Surrogate-model predictions for possibly hypothetical materials:

We ran ML-r²SCAN on NaSr<sub>4</sub>(BO<sub>3</sub>)<sub>3</sub> (Ama2, No. 40) and found that its cohesive energy per atom is 6.08 eV per atom.
When NaLaHf2N4 (Cmcm) is calculated with ML-r²SCAN, the cohesive energy per atom is 6.24 eV per atom.
We ran ML-r²SCAN on NH4CdPO4 (Pna21) and found that its cohesive energy per atom is 4.10 eV per atom.
We ran ML-r²SCAN on La<sub>2</sub>Ga<sub>3</sub> (Cmcm, No. 63) and found that its cohesive energy per atom is 4.01 eV per atom.
When Hf<sub>2</sub>MoGe<sub>2</sub> (P4/mbm, No. 127) is calculated with ML-r²SCAN, the cohesive energy per atom is 5.86 eV per atom.
When BaCuMg<sub>30</sub>O<sub>32</sub> (P4/mmm, No. 123) is calculated with ML-r²SCAN, the cohesive energy per atom is 5.15 eV per atom.
We ran ML-r²SCAN on CsKSeO<sub>3</sub> (P-3m1, No. 164) and found that its cohesive energy per atom is 3.70 eV per atom.
When Ca<sub>3</sub>MgSn<sub>3</sub> (Pmmn, No. 59) is calculated with ML-r²SCAN, the cohesive energy per atom is 3.17 eV per atom.
We ran ML-r²SCAN on Sr<sub>2</sub>LaYTiTcO<sub>9</sub> (Cc, No. 9) and found that its cohesive energy per atom is 6.43 eV per atom.
When Na<sub>3</sub>MnW<sub>2</sub>Se<sub>6</sub> (C2/m, No. 12) is calculated with ML-r²SCAN, the cohesive energy per atom is 3.93 eV per atom.
When Sc<sub>2</sub>WN<sub>4</sub> (Pmma, No. 51) is calculated with ML-r²SCAN, the cohesive energy per atom is 6.42 eV per atom.
When Cs3FrI4 (R-3m) is calculated with ML-r²SCAN+rVV10, the cohesive energy per atom is 2.87 eV per atom.
We ran ML-r²SCAN on VZn<sub>5</sub> (P-62m, No. 189) and found that its cohesive energy per atom is 2.03 eV per atom.
We ran ML-r²SCAN on MgZr<sub>3</sub> (Pmmn, No. 59) and found that its cohesive energy per atom is 4.66 eV per atom.
We ran ML-r²SCAN on Sr<sub>8</sub>Rh<sub>7</sub>H<sub>24</sub> (Pm-3m, No. 221) and found that its cohesive energy per atom is 3.37 eV per atom.
We ran ML-r²SCAN on CaY6TiSi8O28 (P1) and found that its cohesive energy per atom is 6.81 eV per atom.
We ran ML-r²SCAN on Cu<sub>3</sub>HfO<sub>5</sub> (C2/m, No. 12) and found that its cohesive energy per atom is 5.22 eV per atom.
We ran ML-r²SCAN on LaMg<sub>2</sub>GaSi (I4mm, No. 107) and found that its cohesive energy per atom is 3.50 eV per atom.
We ran ML-r²SCAN on La3Sb3As (P4/nmm) and found that its cohesive energy per atom is 4.55 eV per atom.
When KTi6C4Br4 (Aem2, #39) is calculated with ML-r²SCAN, the cohesive energy per atom is 5.50 eV per atom.
We ran ML-r²SCAN on MgTi<sub>2</sub>NiPt<sub>2</sub>Zn<sub>2</sub> (P-4m2, No. 115) and found that its cohesive energy per atom is 4.38 eV per atom.
When C13H13MgN4O4Te (P-1) is calculated with ML-r²SCAN+rVV10, the cohesive energy per atom is 4.93 eV per atom.
When CsNaCa<sub>6</sub>Ge<sub>2</sub>As<sub>2</sub> (P2/m, No. 10) is calculated with ML-r²SCAN, the cohesive energy per atom is 3.15 eV per atom.
We ran ML-r²SCAN on Ag<sub>2</sub>ZnCr<sub>2</sub>O<sub>8</sub> (Amm2, No. 38) and found that its cohesive energy per atom is 4.24 eV per atom.